Machine-learning estimates, not calculations

When the Na(100)/GaSb(100) interface is calculated with ML-predicted r2SCAN+rVV10 (remark: this method failed a lab check: work of separation), the work of separation is 1.2 J/m². We ran ML-predicted r2SCAN+rVV10 on the LaMg(100)/TiTc(110) interface and found that its work of separation is 2.7 J/m². When P-3m1 Ta2C(10-10) on Pm-3m BaSnO3(100) is calculated with ML-predicted r2SCAN+rVV10 (remark: this method failed a lab check: work of separation), the work of separation is 3.3 J/m². We ran ML-predicted r2SCAN+rVV10 on the TiTc(110)/SiO2(100) [P41212] interface (remark: this method failed a lab check: work of separation) and found that its work of separation is 2.6 J/m². When the BaNb4O6(100)/Pd3Sn(100) interface is calculated with ML-predicted r2SCAN+rVV10, the work of separation is 3.4 J/m². When the LaCuO3(11-20)/SrRuO3(100) interface is calculated with ML-predicted r2SCAN+rVV10, the work of separation is 3.3 J/m². When the HfMo2(110)/PbTe(110) interface is calculated with ML-predicted r2SCAN+rVV10 (remark: this method failed a lab check: work of separation), the work of separation is 2.1 J/m². We ran ML-predicted r2SCAN+rVV10 on Fm-3m TaN(100) on Fm-3m PbS(100) (remark: this method failed a lab check: work of separation) and found that its work of separation is 1.6 J/m². When the Bi2Te3(0001)/AlP(111)B interface is calculated with ML-predicted r2SCAN+rVV10, the work of separation is 0.4 J/m². When the LaCuO3(01-12)/ZnO(10-10) interface is calculated with ML-predicted r2SCAN+rVV10 (remark: this method failed a lab check: work of separation), the work of separation is 1.4 J/m². When Fd-3m LaNi2(111) on Fm-3m Yb(100) is calculated with ML-predicted r2SCAN+rVV10, the work of separation is 1.7 J/m². When the Ni3Ge(110)/SrF2(111) interface is calculated with ML-predicted r2SCAN+rVV10 (remark: this method failed a lab check: work of separation), the work of separation is 0.9 J/m². We ran ML-predicted r2SCAN+rVV10 on the Y5Ge3(0001)/La2O2S(0001) interface (remark: this method failed a lab check: work of separation) and found that its work of separation is 1.4 J/m². When the InN(11-20)/BaBiO3(10-1) interface is calculated with ML-predicted r2SCAN+rVV10, the work of separation is 1.4 J/m². When the PtS(110)/SrCO3(001) interface is calculated with ML-predicted r2SCAN+rVV10, the work of separation is 1.1 J/m². We ran ML-predicted r2SCAN+rVV10 on P63/mmc Ti2GaN(0001) on C2/m Pt3Si(110) and found that its work of separation is 5.3 J/m².